Estimates for ideal, clean interfaces

compound & functional & remark & work of separation [J/m²] \\
\hline
1T-PdTe$_{2}$(0001) grown on fcc Pt(111) & ML-r²SCAN+rVV10 & - & 2.28 \\
TaN(10$\bar{1}$0) (P$\bar{6}$2m) grown on cubic C(111) & ML-r²SCAN+rVV10 & this method failed a lab check: work of separation & 4.98 \\